Machine-learning estimates, not calculations

| compound | system | theory | remark | result |
|---|---|---|---|---|
| 4H-carborundum | Lu–Sb defect pair (Lu_C–Sb_Si) | ML-hybrid DFT (HSE06) | shallow levels aren't counted | (2+/1+) double donor level above the valence band 1.11 eV |
| α-aluminum(III) oxide | C–Sc defect pair (C_O–Sc_Al) | ML-estimated hybrid DFT (HSE06) | shallow levels aren't counted | (6+/4+) transition level above the valence band 1.01 eV |